## CoSi on c-BN(001)
ML-r²SCAN results
interface energy: 4.41 J/m²

## Mg-Al-Nb-O glass (cation ratio Mg:Al:Nb = 58:22:20)
ML-r2SCAN+rVV10 results
remark: a learned potential made the glass
density: 3.67 g/cm³

## monoclinic Y₂OSe₂ in P2₁/c, (010) surface, from the bulk band edges
ML-r²SCAN results
ionization energy: 5.79 eV

## orthorhombic Ti₂CaO₅ in Pbam, H interstitial defect
ML-HSE06 results
remark: further charges may be stable
transition level above valence band (0/-1): 4.09 eV

## orthorhombic NbSc₃Hf₈N₆ in Cmmm, (111) surface
an ML model of the study of adsorption in HSE06+D4 (starting from r2SCAN's structures) results
adsorption energy of H by HSE06+D4: -1.50 eV

## hexagonal SnCuTb₃S₇ in P6₃, Si at the Sn position
ML-HSE06 results
remark: further charges may be stable; 4f levels left out
transition level above valence band (+1/0): 0.01 eV

## hexagonal In₃RhTb₂ in P6₃/mmc
ML-r²SCAN results
phonon-limited resistivity at 300 K: 56 μΩ cm

## orthorhombic ordered Ba₀.₅Sr₀.₅Si₂ in Pnma
ML-r2SCAN, quasi-harmonic to first order results
mean linear thermal expansion at 300 K by r2SCAN: 16.2 10⁻⁶/K

## BaF₂ (110)/Pt (111) interface
ML-r2SCAN+rVV10 results
remark: this method failed a lab check
work of separation: 0.48 J/m²

## Ag3Zr3S8 in R-3m
ML-r²SCAN results
shear modulus: 13.4 GPa

## tetragonal AuCu₃Pd₂ in P4/mmm
ML-r²SCAN results
predicted band gap: 0.00 eV

## P4/nmm BaHI (001) covered by P3̄m1 BaMg₂As₂ (0001)
ML-r2SCAN+rVV10 results
remark: this method failed a lab check
work of separation: 0.33 J/m²

## tetragonal Ce₂YNi₂C₂Ba₃ in I4/mmm
ML-r²SCAN results
predicted band gap: 0.00 eV

## monoclinic RhFeS₄ in P2₁/c, (101̄) surface
ML-r²SCAN results
work function: 5.08 eV

## In₀.₈₇₅Al₀.₁₂₅As/InSb interface (substrate: GaSb(001))
ML-HSE06 + spin-orbit coupling results
remark: this method failed a lab check
electron barrier from the first layer into the second: 0.60 eV

## cubic AlAcGeB₃O₉ in Pa3̄
ML-r²SCAN results
shear modulus: 53 GPa

## Se-Sb-Ga glass (9 at.% Sb and 5 at.% Ga, balance Se)
ML-r2SCAN+D3 results
remark: a learned potential made the glass
formation energy: -0.03 eV/atom

## tetragonal Ba₂Cs₂Te₃ in I4/mmm, (105) surface
ML-r2SCAN+rVV10 results
ionization energy: 3.70 eV

## rhombohedral ThGe₂N₂ in R3m
ML-HSE06 results
predicted band gap: 0.10 eV

## tetragonal ZnBeSi₂As₄ in I4̄, P at the Si position
an ML model of the study of a defect (r2SCAN, against HSE06's band edges) results
remark: further charges may be stable
defect's formation energy in mid-gap, under the growth that favours it: 1.07 eV

## Zn₀.₆₈₇₅Cd₀.₃₁₂₅Se/Zn₀.₈₁₂₅Cd₀.₁₈₇₅Se₀.₅₆₂₅Te₀.₄₃₇₅ interface (substrate: GaAs(001))
ML-HSE06 + spin-orbit coupling results
remark: this method failed a lab check
electron barrier from the first layer into the second: 0.43 eV

## trigonal CdLiKS₂ in P3m1
ML-HSE06 results
predicted band gap: 2.70 eV

## trigonal Zn₂YGe₂ in P3̄m1, zinc–germanium anti-site defect pair, charge: 0
ML-r²SCAN results
energy to exchange two nearby atoms: 0.99 eV

## Li in Fm-3m, dilute Ti solute
ML-r²SCAN results
heat of solution from its element: 1.16 eV